Neural-network predictions for possibly hypothetical materials (not calculations):

| formula | method | remark | interface separation energy [J/m^2] |
|---|---|---|---|
| cubic CaO(100)/orthorhombic Sr₃GeO(100) junction | ML-r2SCAN+rVV10 | this method failed a lab check | 0.5 |